Values estimated by a neural network for known or invented materials (not first-principles results)

At the ML-HSE06 level, NiAl15O24 in Fmmm shows an estimated VBM–CBM gap of 2.42 eV.